Predictions of a model fitted to DFT for possibly hypothetical materials (not calculations)

[ML-r2SCAN+rVV10] Be2PoTe (P3m1), (01-11) surface, from the bulk band edges: ionization energy = 4.93 eV
[ML-r²SCAN] ScMg₃N₃ (101̄0) surface (P3₁, trigonal), from the bulk band edges: ionization energy = 3.91 eV
[ML-HSE] ZrCr₂O₅ (130) surface (Cmcm, orthorhombic), from the bulk band edges: ionization energy = 6.12 eV
[ML-HSE] CaGaF5 (C2/c), (11-1) surface, from the bulk band edges: ionization energy = 10.41 eV
[ML-r²SCAN] TaGdO₄ (101̄) surface (C2/c, monoclinic), from the bulk band edges: ionization energy = 6.69 eV
[ML-HSE] Ba₂SiO₄ (001) surface (Pnma, orthorhombic), from the bulk band edges: ionization energy = 5.04 eV
[ML-r²SCAN] Ba₂Sb₂Te₅ (001) surface (P2₁/c, monoclinic), from the bulk band edges: ionization energy = 4.63 eV
[ML-r²SCAN] Sr3AsN (Pnma), (001) surface, from the bulk band edges: ionization energy = 1.89 eV